Machine-learning estimates, not calculations

[ML-predicted HSE06] bulk 2H-WSe2, Re on W's site next to Ta on W's site: Fermi-level-dependent binding energy at the valence band's top = 0.37 eV
[ML-predicted HSE06] bixbyite In2O3 in Ia-3, vacant In site next to a Li interstitial: binding energy, neutral complex from neutral partners = 1.89 eV
[ML-estimated HSE06] β-Si3N4, complex of a Sn atom occupying a Si site and a vacant Si site (remark: shallow levels aren't counted): (-3/-4) level measured from the valence band maximum = 3.3 eV
[surrogate HSE06] wurtzite GaN, Be_Ga-K_i pair: binding energy in the neutral charge state = 3.69 eV
[estimated HSE06] 2H-WS2, C_S-Na_i pair: neutral complex dissociation energy = 1.77 eV
[estimated HSE06] diamond cubic Si in Fd-3m, F_Si-N_i complex (remark: shallow levels aren't counted): transition level for +2/+1 relative to the VBM = 0.25 eV
[ML-predicted r2SCAN] HfO2 in Pca21, Co_i with charge +1, polar orthorhombic: long-range migration barrier = 1.91 eV
[ML-HSE06] sinoite (Si2N2O), Nb substituting for Si next to a Li interstitial: binding energy (positive if they attract) (Fermi level at the conduction band's bottom) = 0.12 eV
[ML-predicted HSE06] α-quartz SiO2, nearest-neighbour pair of substitutional Be on the Si site and Ge occupying one Si site (remark: shallow levels aren't counted): location of ε(0/-1) above the valence band edge = 2.15 eV
[ML-HSE06] zinc-blende GaAs, Al_Ga-Mg_Ga pair: binding energy (Fermi level at mid-gap) = -0.01 eV
[ML-estimated r2SCAN] β-Ga2O3, mobile interstitial Ba, q = +2: migration enthalpy = 1.04 eV
[ML-estimated HSE06] anatase TiO2, interstitial K next to interstitial O (remark: shallow levels aren't counted): +1/-1 level below the conduction band minimum = 0.98 eV